Estimates for ideal, clean interfaces

| compound | functional | remark | work of separation (WoS) [J/m^2] |
|---|---|---|---|
| InSb(110) covered by Ti5Si4(101) | surrogate r²SCAN+rVV10 | this method failed a lab check: work of separation | 1.9 |
| W2B(001) covered by Nb(110) | surrogate r²SCAN+rVV10 | - | 5.7 |
| Fm-3m InTe(111) on Pm-3m K3OI(100) | surrogate r²SCAN+rVV10 | this method failed a lab check: work of separation | 0.83 |
| OsSb2(010) covered by Zr2Ni(101) | surrogate r²SCAN+rVV10 | this method failed a lab check: work of separation | 3.03 |
| Ag(111) covered by Hf5Te4(100) | surrogate r²SCAN+rVV10 | - | 0.86 |
| BaO(100) covered by RbTbS2(10-11) | surrogate r²SCAN+rVV10 | - | 0.37 |
| V3Si(100) covered by ZrC(100) | surrogate r²SCAN+rVV10 | - | 3.41 |
| Al(100) covered by ThN(100) | surrogate r²SCAN+rVV10 | - | 1.96 |
| KSmS2(10-14) covered by Cs2GeF6(110) | surrogate r²SCAN+rVV10 | - | 0.38 |
| P6322 Ni3N(0001) on P3121 BaZnO2(0001) | surrogate r²SCAN+rVV10 | this method failed a lab check: work of separation | 1.03 |
| ε-GaSe(0001) covered by TbHg(111) | surrogate r²SCAN+rVV10 | this method failed a lab check: work of separation | 1.28 |
| TiSi2(111) (Fddd) covered by ZrTe5(010) | surrogate r²SCAN+rVV10 | - | 0.48 |